Predictions of a model fitted to DFT for materials that may not exist (not calculations)

Within ML-HSE06, Al1 Cs7 S20 U6 (space group No. 139) is found to have a predicted bandgap of 1.51 eV.